Q: What does ML-HSE06 give for Ag3NiF7 in C2/m, #12?
A: The optical dielectric constant is 6.89.

Q: What does ML-r2SCAN+U and HSE06 give for NdNiB5O10 in P21/c, #14?
A: The optical dielectric constant is 3.16.

Task: estimate the ML-r2SCAN result for BaNa3Be3C6O10 in I-42m.
Answer: ε_elec from r2SCAN 2.70

Q: What does ML-r2SCAN and r2SCAN+rVV10 give for Ba3SrMgP6 in Fddd, #70?
A: The optical dielectric constant is 8.1.

Task: estimate the ML-r2SCAN result for RuZr6I15 in Im-3m, #229.
Answer: optical dielectric constant 7.09

Q: What does ML-r2SCAN give for C12H12CuN10O6 in P-1, #2?
A: The ε_elec from r2SCAN is 2.96.

Task: estimate the ML-r2SCAN result for Cs2Cu(NH2)4 in P-1, #2.
Answer: optical dielectric constant 3.13

Q: What does ML-r2SCANh give for Hf2(CN2)F6 in Cmmm?
A: The optical dielectric constant is 2.58.

Task: estimate the ML-r2SCAN+rVV10 and HSE06 result for Cu3(TeO3)2F2 in C2/m, #12.
Answer: optical dielectric constant 3.79

Q: What does ML-r2SCAN give for CsGaSe2 in C2/c, #15?
A: The ε_elec from r2SCAN is 4.17.

Q: What does ML-HSE06 give for BaCaSn2F10 in Pc, #7?
A: The optical dielectric constant is 2.42.

Q: What does ML-HSE06 give for TlCoF3 in Pm-3m?
A: The optical dielectric constant is 3.21.

Task: estimate the ML-r2SCAN result for KNaCrO4 in P1, #1.
Answer: optical dielectric constant 2.65

Q: What does ML-HSE06 give for BaLa4Ti4O15 in P3c1, #158?
A: The optical dielectric constant is 4.88.

Task: estimate the ML-r2SCAN result for NaLiSn2Te3 in P63mc, #186.
Answer: optical dielectric constant 13.3

Q: What does ML-r2SCANh give for BaCa2BiAs in P63/mmc, #194?
A: The optical dielectric constant is 7.55.

Q: What does ML-HSE06 give for KReO4 (potassium perrhenate) in I41/a, #88?
A: The optical dielectric constant is 2.61.

Task: estimate the ML-r2SCAN result for LaSbS3 in P21/c, #14.
Answer: ε_elec from r2SCAN 7.02

Task: estimate the ML-r2SCAN result for CaCu2F8 in I422, #97.
Answer: optical dielectric constant 2.62

Q: What does ML-r2SCAN give for Mg3V6O11 in P-3m1?
A: The ε_elec from r2SCAN is 6.43.

Task: estimate the ML-r2SCAN result for LiMoVO6 in Pbcn, #60.
Answer: ε_elec from r2SCAN 4.78

Q: What does ML-r2SCAN and r2SCAN+rVV10 give for Sr2MgBiSb in Cmc21?
A: The optical dielectric constant is 9.1.

Task: estimate the ML-r2SCAN result for Zn2CdCu3O3 in Cmm2.
Answer: ε_elec from r2SCAN 8.6

Q: What does ML-r2SCAN give for VReS4 in Pmma, #51?
A: The optical dielectric constant is 12.7.

Q: What does ML-HSE06, on the structure from r2SCAN+U give for MgNiP2O7 in P63/mmc?
A: The optical dielectric constant is 2.75.

Task: estimate the ML-r2SCAN and HSE06 result for Cu5O2(VO4)2 in R3, #146.
Answer: optical dielectric constant 4.36

Q: What does ML-r2SCANh give for Mg4In2Hg2Te3Se6 in C2, #5?
A: The optical dielectric constant is 6.14.

Q: What does ML-HSE06 give for Sn4SiSe6 in Cc, #9?
A: The optical dielectric constant is 9.6.

Q: What does ML-r2SCAN give for Nb2Mo4O17 in P-1, #2?
A: The optical dielectric constant is 5.14.

Q: What does ML-r2SCAN give for Ba8Sr8Ti15GeO48 in Imm2?
A: The ε_elec from r2SCAN is 5.33.

Task: estimate the ML-r2SCAN result for KAgZrTe3 in P21/m, #11.
Answer: ε_elec from r2SCAN 9.4

Q: What does ML-r2SCAN+U and HSE06 give for Sr2Mn3CrF17 in P-1, #2?
A: The optical dielectric constant is 2.48.